Predictions of a model fitted to DFT for possibly hypothetical materials (not first-principles results)

We ran ML-r2SCAN on amorphous Sb42Lu32In26 oxide (remark: a learned potential made the glass) and found that its static dielectric constant is 15.0. When amorphous Si57Ge35Na8 oxide is calculated with ML-r2SCAN (remark: a learned potential made the glass), the static dielectric constant is 4.92. We ran ML-r2SCAN on amorphous Hf61Y20Si15Fe4 oxide (remark: a learned potential made the glass) and found that its static dielectric constant is 16.4. We ran ML-r2SCAN on amorphous Sn₀.₈₅Mg₀.₁₅O₁.₈₅ (remark: a learned potential made the glass) and found that its static dielectric constant is 14.2. We ran ML-r2SCAN on amorphous La₀.₅Hf₀.₂₉Bi₀.₂₁O₁.₆₄₅ (remark: a learned potential made the glass) and found that its static dielectric constant is 23.7. We ran ML-r2SCAN on amorphous Ca24N17H31Si28 at 1.845 g/cm³ (remark: a learned potential made the glass) and found that its static dielectric constant is 10.5. When amorphous Ge oxynitride with 17% N is calculated with ML-r2SCAN (remark: a learned potential made the glass), the static dielectric constant is 7.22. We ran ML-r2SCAN on amorphous Zr₀.₄₆Sn₀.₄Si₀.₁₄O₂ (remark: a learned potential made the glass) and found that its static dielectric constant is 16.0. When amorphous Al₀.₆₈Nb₀.₃₂O₁.₈₂ is calculated with ML-r2SCAN (remark: a learned potential made the glass), the static dielectric constant is 12.9. We ran ML-r2SCAN on amorphous Zn₀.₆₄Si₀.₃₆O₁.₃₆ (remark: a learned potential made the glass) and found that its static dielectric constant is 8.8. When amorphous Ge₀.₅₄Pb₀.₃₃Bi₀.₁₃O₁.₆₀₅ is calculated with ML-r2SCAN (remark: a learned potential made the glass), the static dielectric constant is 14.1. When amorphous Si₀.₆₇Zr₀.₁₇B₀.₁₆O₁.₉₂ is calculated with ML-r2SCAN (remark: a learned potential made the glass), the static dielectric constant is 5.24.